Estimates, from a fitted model

For each compound: ML-estimated volume per atom [Å³]; ML-estimated melting point T_m [K]; ML-estimated thermal conductivity [W/(m K)]; ML-estimated volume modulus [GPa]; ML-estimated formation enthalpy [eV/atom]
Zn₂PBi₂SbO₂: 20.9 940 4.15 53 -0.73
strontium iridium fluoride (SrIrF₆): 13.44 870 1.59 42.1 -2.61
intermetallic NdPt₂Sn₂: 21.6 1700 18.1 119 -0.92
potassium iron beryllium fluoride (K₂Fe₂Be₃F₁₂): 13.02 1000 1.97 51 -3.13
Rb2NaMg2H5C4O14: 11.19 840 1.20 38.6 -1.85
potassium gadolinium sulfide (K₃GdS₃): 29.8 1300 1.64 28.9 -1.75
Zr2H12I14O: 27.5 440 0.98 9.3 -0.59
K₃CuAsFClO₅: 17.28 970 1.30 34.5 -1.77